Rough figures, taken from calculations and perturbed at random

When Ge substituting for Si next to the V_Si defect in 4H-SiC is calculated with approximate HSE06 (remark: Ge_Si–v_Si can rearrange into a lower defect; v_Si can rearrange into a lower defect), the pair binding energy at total charge -1 is 0.1 eV. We ran approximate HSE06 on a vacancy left by a missing Al atom immediately neighbouring the S-on-N substitution in w-AlN (remark: S_N–v_Al can rearrange into a lower defect; v_Al can rearrange into a lower defect) and found that its energy lowering upon pairing, S_N(+1) + v_Al(-3) → S_N–v_Al(-2) is 3.74 eV. We ran approximate HSE06 on the V_Ge-O_i complex in zinc-blende SiGe (an ordered alloy) (remark: the host may rearrange around v_Ge–O_i(-1); v_Ge–O_i can rearrange into a lower defect; v_Ge(-1) can rearrange into a lower defect) and found that its binding energy (positive if they attract) (v_Ge(-1) + O_i(0) → v_Ge–O_i(-1)) is 2.22 eV. When the first-neighbour pair formed by Cl occupying one O site and one La atom in place of a host Zr atom in monoclinic ZrO2 (P21/c) is calculated with approximate HSE06, the binding energy (attraction positive) for Cl_O(0) + La_Zr(-1) → Cl_O–La_Zr(-1) is 0.62 eV. When the nearest-neighbour configuration of substitutional Sc on the Hf site and one Mg atom in place of a host Hf atom in HfZrO4 (Pc) (an ordered alloy) is calculated with approximate HSE06 (remark: the host may rearrange around Mg_Hf–Sc_Hf(+2); the host may rearrange around Mg_Hf(+1); a lower state of Mg_Hf(+1) may be missing; the host may rearrange around Sc_Hf(+1)), the binding energy (positive if they attract) (Fermi level at the host's own trapped hole's level) is 1.45 eV. We ran approximate HSE06 on Nb substituting for Hf beside C at an O site in monoclinic HfO2 (P21/c) (remark: C_O–Nb_Hf(+5) may not be converged) and found that its binding energy (positive if they attract) (C_O(+4) + Nb_Hf(+1) → C_O–Nb_Hf(+5)) is -0.59 eV. When Zn on the Al site paired with a V_O vacancy in α-Al2O3 is calculated with approximate HSE06, the pair binding energy at total charge 0 is 1.27 eV. When the N_O-Zr_Sc complex in cubic Sc2O3 (Ia-3) is calculated with approximate HSE06 (remark: N_O–Zr_Sc(+5) has rearranged away from the named sites; N_O–Zr_Sc(+5) may not be converged), the binding energy (attraction positive) for N_O(+4) + Zr_Sc(+1) → N_O–Zr_Sc(+5) is -0.93 eV. We ran approximate HSE06 on the N_O substitutional defect adjacent to the Sr_La substitutional defect in hexagonal La2O3 (remark: N_O(+4) may not be converged) and found that its complex binding energy for total charge +3 is 1.16 eV. We ran approximate HSE06 on Zr substituting for Y as a nearest neighbour of Ge at a site normally held by Y in cubic Y2O3 (remark: some electrons of Ge_Y(-2) may be the host's own) and found that its binding energy of the complex formed via Ge_Y(-2) + Zr_Y(0) → Ge_Y–Zr_Y(-2) is 1.3 eV. We ran approximate HSE06 on the Na_Sr-V_Sr pair in tetragonal SrTiO3 (I4/mcm) (remark: sensitive to the host's soft mode; the perfect host can distort, which the reference lacks; the host may rearrange around Na_Sr–v_Sr(0); the host may rearrange around v_Sr(0)) and found that its binding energy evaluated at the host's own trapped hole's level is 0.25 eV. When the Si-on-Ga substitution in the first coordination shell of one Ga atom in place of a host Zn atom in InGaZnO4 (P2/m) (an ordered alloy) is calculated with approximate HSE06, the binding energy for E_F pinned at mid-gap is -0.04 eV. When Mg on In's site next to Sn on In's site in zinc-blende InP is calculated with approximate HSE06, the binding energy (positive if they attract) (between neutral defects) is 1.26 eV. When a nearest-neighbor pair of O in place of one C atom and N substituting for C in diamond is calculated with approximate HSE06, the binding energy with the Fermi level at the valence band's top is 0.77 eV. When the S_O-H_i complex in wurtzite ZnO is calculated with approximate HSE06, the E_B (neutral) is 0.42 eV. When a nearest-neighbor pair of a V_Zn vacancy and the zinc vacancy in zinc-blende ZnS (F-43m) is calculated with approximate HSE06 (remark: v_Zn–v_Zn(-4) is lower with its parts further apart; v_Zn–v_Zn(-4) may not be converged; v_Zn–v_Zn can rearrange into a lower defect), the binding energy (positive if they attract) (v_Zn(-2) + v_Zn(-2) → v_Zn–v_Zn(-4)) is -2.25 eV. When Cd on Ga's site next to Li on Ga's site in wurtzite GaN is calculated with approximate HSE06 (remark: the host may rearrange around Cd_Ga–Li_Ga(+1)), the complex binding energy for total charge +1 is 1.26 eV. When an In atom occupying a Ga site next to Zn in place of one Ga atom in β-Ga2O3 is calculated with approximate HSE06, the binding energy when E_F lies at the conduction band's bottom is 0.18 eV. We ran approximate HSE06 on the C_N substitutional defect and the O_N substitutional defect on neighbouring sites in h-BN and found that its binding energy with pair and constituents neutral is 3.91 eV. We ran approximate HSE06 on a single Au atom replacing Si next to substitutional Se on the Si site in diamond cubic Si (Fd-3m) and found that its binding energy (positive if they attract) (Au_Si(-1) + Se_Si(+1) → Au_Si–Se_Si(0)) is 1.88 eV. We ran approximate HSE06 on the Al vacancy and Mg occupying one Al site on neighbouring sites in rhombohedral LaAlO3 (remark: the host may rearrange around Mg_Al–v_Al(0); the host may rearrange around v_Al(+1)) and found that its charge-conserving binding energy for Mg_Al(-1) + v_Al(+1) → Mg_Al–v_Al(0) is 1.38 eV. We ran approximate HSE06 on Mo on the W sublattice adjacent to an interstitial H atom in 2H-WS2 (P63/mmc) and found that its reaction energy gain for Mo_W(0) + H_i(+1) → Mo_W–H_i(+1) is 0.26 eV. When the Nb_Sn-V_O complex in rutile SnO2 is calculated with approximate HSE06, the neutral binding energy is -0.43 eV. When the nearest-neighbour configuration of a single Zr atom replacing Si and Cu at an interstitial site in α-quartz SiO2 (P3221) is calculated with approximate HSE06 (remark: the host may rearrange around Zr_Si–Cu_i(-1); the host may rearrange around Cu_i(-1)), the pair binding energy (Zr_Si(0) + Cu_i(-1) → Zr_Si–Cu_i(-1)) is 0.94 eV.